Bi5SeI3O13 (#1) was studied in ML-r2SCAN+rVV10, where its hole mass equals 3 m_e.
Within ML-r²SCAN, Sb2(HPO3)3 (P-1) is found to have a hole mass of 2.5 m_e.
Rb2Na4VSbSe8 (#12) was studied in ML-r2SCAN+rVV10, where its hole mass equals 2.5 m_e.
Within ML-r2SCAN+U, RbMn3O6 (rubidium manganese oxide) (#12) is found to have a hole mass of 4 m_e.
thallium cadmium fluoride (TlCdF3) (#161) was studied in ML-r²SCAN, where its hole mass equals 2.7 m_e.
Within ML-r2SCAN+rVV10, ordered Sr4CaSn2As4.5P1.5 (#218) is found to have a hole mass of 0.9 m_e.
C18H24N6NiS4 (#5) was studied in ML-r2SCAN+rVV10, without spin-orbit coupling, averaged at 300 K, over all directions, where its mean hole mass equals 12 mₑ.
Within ML-r2SCAN+rVV10, Ba4PtO6 (barium platinum oxide) (#167) is found to have a hole mass of 2.1 m_e.